Estimated by a model fitted to DFT

1. film of FeSi-type PdGa(100) on body-centered cubic Na(110): ML-r2SCAN+rVV10 interface separation energy 1.39 J m⁻²
2. film of tetragonal CuAl2(110) on rhombohedral Fe2O3(0001): ML-r2SCAN+rVV10 (remark: this method failed a lab check: work of separation) interface separation energy 3.01 J m⁻²
3. film of hexagonal CdS(11-20) on cubic Na2S(110): ML-r2SCAN+rVV10 interface separation energy 0.52 J m⁻²
4. P-31m Ta2N(10-10) on Fm-3m NaI(100): ML-r2SCAN+rVV10 (remark: this method failed a lab check: work of separation) interface separation energy 0.72 J m⁻²
5. film of Mn5Si3-type Ti5Si3(10-10) on monoclinic NbTe2(20-1): ML-r2SCAN+rVV10 interface separation energy 2.09 J m⁻²
6. film of cubic TiIr3(111) on cubic Pd13Te3(111): ML-r2SCAN+rVV10 interface separation energy 3.5 J m⁻²
7. film of cubic SrO(100) on rhombohedral NaInSe2(10-14): ML-r2SCAN+rVV10 interface separation energy 0.49 J m⁻²
8. interface between Sr(001) and polar orthorhombic hafnia-structured HfO2(110): ML-r2SCAN+rVV10 (remark: this method failed a lab check: a work of adhesion's change between two substrates) work of interfacial separation per unit area 1.14 J m⁻²